Surrogate-model predictions for known or invented materials (not first-principles results):

We ran ML-r2SCAN meta-GGA on Sr₂Mn₃O₃Se₂ (Pbam, no. 55) (remark: without LO-TO splitting) and found that its maximum zone-center phonon frequency (no LO-TO splitting) is 541 cm-1.
We ran ML-r2SCAN+rVV10 with HSE06 band edges on the α-AlAsO₄ (0001)/half-Heusler YPtSb (110) heterojunction and found that its valence band step from YPtSb to AlAsO₄ is -5.30 eV.
When In₀.₂₅Al₀.₇₅As₀.₉₃₇₅P₀.₀₆₂₅/Al₀.₁₈₇₅Ga₀.₈₁₂₅P on GaAs(110) is calculated with ML-HSE06 + spin-orbit coupling (remark: this method failed a lab check), the conduction band step from In₀.₂₅Al₀.₇₅As₀.₉₃₇₅P₀.₀₆₂₅ to Al₀.₁₈₇₅Ga₀.₈₁₂₅P is 0.03 eV.
We ran ML-r2SCAN+rVV10 with HSE06 band edges on cubic FeNi₃ (110) on an orthorhombic Ca₂Ge (011) substrate (remark: this method failed a lab check) and found that its n-type SBH is 0.51 eV.
We ran ML-HSE06 hybrid DFT on Ce₄As₂Se₃ (C2/c, no. 15) and found that its predicted bandgap is 1.19 eV.
When molybdenum dioxide(100) surface (Pnma, no. 62) is calculated with ML-r2SCAN meta-GGA, the E_surf is 1.38 J/m².
We ran ML-r2SCAN with HSE06's shift on glassy Ta₂O₅–ZrO₂–SiO₂–TiO₂ (55 mol% Ta₂O₅, 20.2 mol% ZrO₂, 15.5 mol% SiO₂, 9.3 mol% TiO₂) (remark: a learned potential made the glass; this method failed a lab check) and found that its predicted Tauc gap is 4.65 eV.
We ran ML-r2SCAN+rVV10 on amorphous In70Zn17Ge13 oxide (remark: a learned potential made the glass) and found that its E-modulus is 102 GPa.
We ran ML-r2SCAN meta-GGA on Pd₄CoTa(114) surface (Pnma, no. 62) and found that its E_vac − EF is 4.81 eV.
When the cubic RbF (100)/cubic CuBr (110) heterojunction is calculated with ML-r2SCAN+rVV10 with HSE06 band edges, the valence band step from CuBr to RbF is -2.16 eV.
We ran ML-r2SCAN meta-GGA on OsZr on amorphous HfO2 (remark: a learned potential made the glass; this method failed a lab check) and found that its effective gate work function φm,eff is 3.60 eV.
When GaAs with an a-Si₀.₆Hf₀.₄O₂ overlayer is calculated with ML-r2SCAN with hybrid band edges (remark: a learned potential made the glass; this method failed a lab check), the electron injection barrier is 3.11 eV.